BGaO$_4$Pb in Pnma / ML-HSE06 with spin-orbit coupling where it matters, over all directions / m$_e$* 0.93 mₑ